These calculated values have been blurred a little, so none is exact.

The value we adopt for the approximate r2SCAN meta-GGA segregation energy (from the interior of Ge) of Na in an interfacial interstitial site of the Ge-on-Si0.25Ge0.75(001) heterostructure (1.59×10¹⁴/cm²) (remark: the alloy is an ordered stand-in) is about -0.09 eV.
Approximate r2SCAN+rVV10 | single-layer SnS contacted by Ag (100) | unrelaxed work of separation | about 0.7 J/m²
[approximate r2SCAN with hybrid band edges] The hole barrier for amorphous Si2Ta2O9 on 4H-SiC (remark: a learned potential made the glass) is about 2.5 eV.
Next is cubic ZrO2 (111) on SrGd2O4 (100) (remark: 4f levels left out), where approximate r2SCAN+rVV10 with HSE06 band edges puts the valence offset (film less substrate) at about -1.13 eV.
With approximate HSE06 hybrid DFT, the binding energy (positive if they attract) (between neutral defects) for the H–O complex (H_i–O_S) in 2H-WS2 is 0.64 eV.
For the upper bound on the migration barrier (in all three dimensions) for Sn migration by the interstitial mechanism in Ga2O3 (C2/m, β-phase, charge +2), the approximate r2SCAN meta-GGA value is about 2.28 eV.
Our approximate HSE06 hybrid DFT estimate of the binding energy (positive if they attract) (between neutral defects) for the Si–Sb complex (Si_i–Sb_Si) in diamond cubic Si is 0.60 eV.
The approximate r2SCAN with HSE06 band edges number for the electron barrier of Lu5Si3 deposited on Si (001), with Ge segregation (remark: this method failed its lab check) is 0.2 eV.
The electron barrier from the lower sheet into the upper obtained with approximate r2SCAN+rVV10 with HSE06 band edges for a vertical MoSeTe/Mo0.5W0.5Te2 heterostructure of monolayers is 0.66 eV.
In the case of the C–Si complex (C_i–Si_C) in 4H-SiC, the binding energy (positive if they attract) (Si_C(0) + C_i(0) → Si_C–C_i(0)) from approximate HSE06 hybrid DFT is about 1.18 eV.
For S substituting for Ge or Si at the Si0.5Ge0.5/Si(110) heterointerface (1.19×10¹⁴/cm²) (remark: the alloy is an ordered stand-in), approximate r2SCAN meta-GGA gives the partition energy (inside Si0.5Ge0.5 less inside Si) as about -0.1 eV.
Question: For single-layer SnS2 contacted by TiSe2, what is the unrelaxed work of separation in approximate r2SCAN+rVV10? Answer: 0.60 J/m².
The table lists the approximate PBE0 transition level above valence band (-1/-3) for Al on Hf's site next to Mg on Hf's site in HfZrO4 (Pc, an ordered alloy) (remark: the host may rearrange around Al_Hf–Mg_Hf(-1)) as about 2.5 eV.
With the approximate HSE06 hybrid DFT functional, the metastable transition level below conduction band (+1/0) for the H–Hf complex (H_i–Hf_Al) in alpha-Al2O3 works out to about 5.04 eV.
